| Compound | Symmetry | Functional | Largest thickness coupling k2 [%] |
|---|---|---|---|
| CrO3 (chromium(VI) oxide) | #161 | ML-r2SCAN | 11.9 |